Values estimated by a neural network for possibly hypothetical materials (not simulated directly):

Formula, Space group, Method, Volume [Å³/atom]
C4H8Cs2N4GeO10, "P21/c, #14", ML-r2SCAN+U+rVV10, 12